Formula, Space group, Functional, Electronic contribution to the dielectric constant
Rb2Ge3Rh2Se5O4, "Pnma, orthorhombic", ML-r²SCAN and r²SCAN+rVV10, 5.21